Note: every value here is a machine-learned estimate of the named method's result; none was calculated or measured. Some random noise has been added.

For a system consisting of a sodium–oxygen defect pair (Na_i–O_Si) in diamond cubic silicon (Fd-3m, no. 227), the estimated HSE association energy for neutral defects (positive if bound) is 1.5 eV.
In this work, the dopant segregation energy (positive if the dopant prefers the semiconductor interior to every interface site) for an extra silver atom between lattice sites at the Ge(100) face beneath a layer of Li (remark: an idealized interface) at the estimated r²SCAN level is about -1.0 eV.
For reference, the estimated r²SCAN relaxed separation work (lower of the values for leaving the impurity on the film or on the substrate) for RuAl(110) on fluorite-type CaF2(110) with sulfur at 0.25 monolayer coverage between them (remark: not checked against measurements) is 0.16 J m-2.
Within estimated HSE, the binding energy (positive if they attract) (between neutral defects) for a Be-on-Sr substitution complexed with Zr at an interstitial site in tetragonal STO comes to about 3.74 eV.
